Estimated by a model fitted to DFT

C2/c Ta6S(001)/F-43m ZrCoBi(110) by ML-estimated r²SCAN+rVV10 (remark: this method failed a lab check: work of separation) → work of separation W_sep 3.2 J/m^2
Pm-3m RuAl(100)/R-3m SrSn2As2(0001) by ML-estimated r²SCAN+rVV10 → work of separation W_sep 3.4 J/m^2
Cmcm YGe(001)/P6_3/mmc Sr(0001) by ML-estimated r²SCAN+rVV10 → work of separation W_sep 1.3 J/m^2
P6_3/mmc Hf(10-11)/Cmc2_1 Mg2PN3(100) by ML-estimated r²SCAN+rVV10 (remark: this method failed a lab check: work of separation) → work of separation W_sep 1.9 J/m^2
Fd-3m Bi2Ir2O7(100) on P42/mnm MoO2(001) by ML-estimated r²SCAN+rVV10 → work of separation W_sep 2.2 J/m^2
Cd(0001) coating on YF3(111) (β-YF3 structure) by ML-estimated r²SCAN+rVV10 (remark: this method failed a lab check: a work of adhesion's change between two substrates) → work of separation W_sep 0.4 J/m^2
I-4 Ni3P(110)/Cmcm Hf3AlN(021) by ML-estimated r²SCAN+rVV10 → work of separation W_sep 4 J/m^2
Fd-3m LaPt2(110)/Fm-3m Ca(110) by ML-estimated r²SCAN+rVV10 → work of separation W_sep 2.3 J/m^2
P6_3/mmc Zn(10-10)/Fd-3m YIr2(110) by ML-estimated r²SCAN+rVV10 → work of separation W_sep 3.4 J/m^2
P6_3/mcm Hf5Si3(10-11)/Immm RbO(011) by ML-estimated r²SCAN+rVV10 (remark: this method failed a lab check: work of separation) → work of separation W_sep 0.9 J/m^2
P-3m1 SiTe2(0001)/C2/m NbTe2(20-1) by ML-estimated r²SCAN+rVV10 → work of separation W_sep 0.4 J/m^2
Pnma Ir2Si(010)/Fd-3m LiGa(110) by ML-estimated r²SCAN+rVV10 → work of separation W_sep 3.2 J/m^2